Learned estimates of DFT results for real and hypothetical materials (not simulated directly).

With ML-DFT-r2SCAN, we obtain for V3Nb2Ti2Mg5O6 (space group P6_3/mmc) a modulus of rigidity of 109 GPa.
Calculations on Hf3AlC (space group P6/mmm) with ML-DFT-r2SCAN yield a modulus of rigidity of 100 GPa.
Calculations on CoTaSi (space group F-43m) with ML-DFT-r2SCAN yield a modulus of rigidity of 126 GPa.
With ML-DFT-r2SCAN, we obtain for Nb4Gd3O3 (space group Cm) a modulus of rigidity of 60 GPa.
With ML-DFT-r2SCAN, we obtain for Se5GeB2 (space group I4/mcm) a modulus of rigidity of 14 GPa.
Calculations on Mo3HfO8 (space group P3m1) with ML-DFT-r2SCAN yield a modulus of rigidity of 105 GPa.
Calculations on W4V4Hf3ScB8C4 (space group Amm2) with ML-DFT-PBEsol yield a modulus of rigidity of 199 GPa.
With ML-DFT-r2SCAN, we obtain for Y4PSe3 (space group Cmmm) a modulus of rigidity of 49 GPa.
With ML-DFT-r2SCAN, we obtain for SnAg4As10 (space group R3m) a modulus of rigidity of 24 GPa.
Calculations on Cu7ZnAs2 (space group C2/m) with ML-DFT-r2SCAN yield a modulus of rigidity of 32 GPa.
Calculations on MgNa6Te4 (space group Cmcm) with ML-r2SCAN+rVV10 yield a modulus of rigidity of 10 GPa.
Calculations on Cu2Cd4SiSe (space group P4/mmm) with ML-DFT-r2SCAN yield a modulus of rigidity of 21 GPa.
Calculations on Li2O2 (space group C2/m) with ML-DFT-r2SCAN yield a modulus of rigidity of 36 GPa.
With ML-r2SCAN+U, we obtain for VKF4 (space group Cmmm) a modulus of rigidity of 21 GPa.
With ML-r2SCAN+rVV10, we obtain for RbNaTiO3 (space group C2/c) a modulus of rigidity of 34 GPa.
Calculations on Al3Se2 (space group Fdd2) with ML-r2SCAN+rVV10 yield a modulus of rigidity of 20 GPa.